Calculated results with some random noise added

| Compound | Space group | System | Functional | Remark | Result |
|---|---|---|---|---|---|
| monoclinic HfO2 | - | sulfur substituting for oxygen beside substitutional sulfur on the oxygen sublattice | approximate HSE06 | the host may rearrange around S_O–S_O(+8); S_O–S_O(+8) may not be converged; S_O(+8) may not be converged; a level of S_O–S_O may be missing | binding energy (positive if they attract) (Fermi level at the host's own trapped hole's level) -6.58 eV |
| wurtzite AlN | - | nearest-neighbor pair of a N vacancy and Zr at an Al site | approximate HSE06 | - | +3/+2 thermodynamic level (from VBM) 0.52 eV |
| Hf0.5Zr0.5O2 in hafnia's polar orthorhombic form, with Hf and Zr in alternate (001) planes | - | Sc on Hf's site next to Si on Hf's site | approximate HSE06 | - | association energy for Sc_Hf(-1) + Si_Hf(0) → Sc_Hf–Si_Hf(-1) -0.11 eV |
| α-Al2O3 | - | complex of magnesium replacing an aluminum atom and a vacancy on the aluminum site | approximate HSE06 | Mg_Al–v_Al can rearrange into a lower defect; v_Al can rearrange into a lower defect | energy released by the reaction Mg_Al(-1) + v_Al(-1) → Mg_Al–v_Al(-2) 0.25 eV |
| c-BAs | - | Si on As's site next to a vacancy of As | approximate HSE06 | Si_As–v_As(0) can rearrange into a lower defect; v_As(+1) can rearrange into a lower defect | energy released by the reaction Si_As(-1) + v_As(+1) → Si_As–v_As(0) 0.42 eV |
| 4H-SiC | - | Be on the Si sublattice immediately neighbouring one Be atom in place of a host Si atom | approximate HSE06 | Be_Si–Be_Si(-4) may not be converged; Be_Si–Be_Si can rearrange into a lower defect | binding energy (positive if they attract) (Fermi level at the conduction band's bottom) -2.19 eV |
| In0.5Ga0.5As, with In and Ga in alternate (001) planes (the real alloy is mostly random) | - | indium vacancy beside silicon substituting for indium | approximate HSE06 | - | transition level above valence band (-1/-2) 0.36 eV |
| 2H-WSe2 | - | complex of substitutional Cl on the Se sublattice and Cl on the Se site | approximate HSE06 | - | binding energy of the pair in charge state -1 0.22 eV |
| wurtzite GaN | - | V_Ga defect with Ca substituting for Ga as its nearest neighbour | approximate HSE06 | the host may rearrange around Ca_Ga–v_Ga(0); the host may rearrange around Ca_Ga–v_Ga(-1); Ca_Ga–v_Ga can rearrange into a lower defect | E(0/-1) − E_VBM 1.85 eV |
| silicon | - | Pt_Si-Zn_Si pair | approximate HSE06 | - | binding energy (positive if they attract) (Fermi level at the valence band's top) 1.38 eV |
| β-Si3N4 | P63/m | Si substituting for N beside Mg at a Si site | approximate HSE06 | - | position of the -2/-3 level above the VBM 4.6 eV |
| rhombohedral LaAlO3 | R-3c | Mg_Al substitutional defect directly beside substitutional Mg on the Al site | approximate HSE06 | the host may rearrange around Mg_Al–Mg_Al(0) | binding energy (positive if they attract) (between neutral defects) 0.49 eV |
| ZnS | F-43m | Ag interstitial in charge state +1, zinc-blende | approximate HSE06 | - | migration enthalpy (in all three dimensions) 0.06 eV |
| Y3Al5O12 | Ia-3d | S interstitial, q = -2, garnet | approximate r2SCAN | r2SCAN's barrier changed by +0.52 eV from the smaller supercell to the larger, so it may not be converged in the cell's size; In r2SCAN a form with the displaced host atom further from the guest, or the host further rearranged, lies up to 0.4 eV below the lowest compact form | rate-limiting migration barrier (along [1 -1 -1]) 2.37 eV |
| CaF2 | Fm-3m | nearest-neighbour configuration of F at an interstitial site and O substituting for F | approximate HSE06 | O_F–F_i(+2) has rearranged away from the named sites; the host may rearrange around O_F(+2) | binding energy (positive if they attract) (O_F(+2) + F_i(0) → O_F–F_i(+2)) 1.06 eV |
| h-BN | - | 1NN complex of substitutional C on the B site with the Be-on-B substitution | approximate HSE06 | - | 0/-1 level below the conduction band minimum 0.57 eV |
| bixbyite Y2O3 | - | H interstitial beside a V_Y vacancy | approximate HSE06 | the host may rearrange around v_Y–H_i(+2); the host may rearrange around v_Y–H_i(+1) | +2/+1 level relative to the VBM 1.08 eV |
| cubic AlAs | - | As vacancy paired with a H_i interstitial | approximate HSE06 | - | binding energy for all-neutral constituents 2.45 eV |
| monoclinic ZrO2 | - | +3 state of Co interstitial, unpaired electrons: 2 | approximate HSE06 | If the spin changes on the way, to 4 unpaired electrons, the barrier in r2SCAN could be as low as 2.93 eV | long-range migration barrier (within the (1 0 0) plane) 2.57 eV |
| bixbyite In2O3 | - | Ge_In-H_i complex | approximate HSE06 | - | charge-neutral pair binding energy -0.14 eV |
| zinc-blende GaSb | - | Be_Ga substitution next to a H interstitial | approximate HSE06 | - | binding energy with pair and constituents neutral 0.93 eV |
| Ge | Fd-3m | interstitial H diffusion, diamond-cubic, charge -1 | approximate r2SCAN | - | kinetic barrier to long-range diffusion (in all three dimensions) 0.75 eV |
| A-type La2O3 | - | complex of a vacant lanthanum site and a hydrogen atom at an interstitial site | approximate HSE06 | the host may rearrange around v_La–H_i(0) | E_C − ε(0/-2) 3.73 eV |
| beta-Ga2O3 | C2/m | nearest-neighbor pair of In replacing a Ga atom and Ge in place of one Ga atom | approximate HSE06 | - | binding energy (positive if they attract) (between neutral defects) 0.09 eV |